Approximate values from a learned model for materials that may not exist (not calculations)

[ML-r2SCAN+rVV10] Fm-3m Cu(100) on R-3c Fe2O3(0001) (remark: this method failed a lab check): work of separation = 1.73 J/m²
[ML-r2SCAN with HSE06's shift] amorphous Te69Se31 oxide (remark: a learned potential made the glass; this method failed a lab check): predicted Tauc gap = 3.64 eV
[ML-r2SCAN with HSE06's shift] amorphous N40Mo27Hf23Al10 oxide (remark: a learned potential made the glass; this method failed a lab check): predicted Tauc gap = 4.01 eV
[ML-RPBE] Nb2Si(001) surface (I4/mcm, no. 140): adsorption energy of N by RPBE = -2.45 eV